None of the values below was calculated or measured; each is a machine-learned estimate of what the named method would yield. Some random noise has been added.

ML-estimated r2SCAN best-site segregation energy (interface minus semiconductor interior) for an extra Li atom between lattice sites at the junction of Lu3Si5 and Ge(001) (remark: an idealized interface): about -0.35 eV.
What does ML-estimated r2SCAN give for the energy of segregation (dopant at the optimal interface site minus dopant in the semiconductor) of the Na_i defect at the Ta/SiGe(110) interface (remark: an idealized interface)? about -1.5 eV.
What does ML-estimated r2SCAN give for the segregation energy (final minus initial energy as the dopant leaves the semiconductor interior for the best interface site) of the vanadium interstitial at the interface that Ge(001) forms with Ni2Si (remark: an idealized interface)? -2.7 eV.
We consider the Ti_i defect at an interface site in the PdGa (relaxed from COD 8103055)/Si(001) stack (remark: an idealized interface), for which the ML-estimated r2SCAN dopant segregation energy is -1.59 eV.
Checked the ML-estimated r2SCAN interface segregation energy for interstitial Cl at the boundary between Si(001) and a film of Rh2Ge (remark: an idealized interface) and got -3.32 eV.
In the ML-estimated r2SCAN description of the Cl_i defect where TiCu meets Si(001) (remark: an idealized interface), the segregation energy (dopant energy at the best interface site minus that inside the semiconductor) is about -3.7 eV.
The ML-estimated r2SCAN number for the best-site segregation energy (interface minus semiconductor interior) of the Au interstitial in the interfacial region of V2C/Si(001) (remark: an idealized interface) is -2.59 eV.
For Ga on the Si sublattice at the interface of Ta5B6 on Si(110) (remark: an idealized interface), the ML-estimated r2SCAN segregation energy per dopant atom is -0.9 eV.
[ML-estimated r2SCAN] The segregation energy (dopant energy at the best interface site minus that inside the semiconductor) for an extra Au atom between lattice sites at the interface of SrSi on SiGe(110) (remark: an idealized interface) is -3.2 eV.
Estimated dopant segregation energy (best interface site relative to the semiconductor interior, negative if the interface is preferred) for the Zn interstitial at the plane of contact between amorphous Lu0.8Nb0.2O1.7 and Ge(001) (remark: an idealized interface; a learned potential made the glass) (ML-estimated r2SCAN): about -2.69 eV.
With ML-estimated r2SCAN, the energy of segregation (dopant at the optimal interface site minus dopant in the semiconductor) for one Sn atom in place of a host Si atom at the boundary between Si(111) and a film of V3B2 (remark: an idealized interface) is about -0.51 eV.
The ML-estimated r2SCAN functional places the interface segregation energy (referenced to the dopant inside the semiconductor, negative if the best interface site attracts it) for Ag at an interstitial site in the interfacial region of amorphous Hf0.5Zr0.5O1.45N0.36/Si(001) (remark: an idealized interface; a learned potential made the glass) at -1.8 eV.
The dopant segregation energy (best interface site relative to the semiconductor interior, negative if the interface is preferred) that ML-estimated r2SCAN assigns to substitutional P at the interface that Ge(110) forms with Ag (remark: an idealized interface) is -0.94 eV.
The table lists the ML-estimated r2SCAN dopant segregation energy (positive if the dopant prefers the semiconductor interior to every interface site) for the CaGe (CrB type)/Si(110) interface with the Hf_i defect (remark: an idealized interface) as -1.5 eV.
ML-estimated r2SCAN | interstitial Hf at the interface of Er3Si5 (AlB2 type with ordered vacancies) on Ge(001) (remark: an idealized interface) | segregation energy (negative when the best interface site is more stable than a site inside the semiconductor) | -1.7 eV
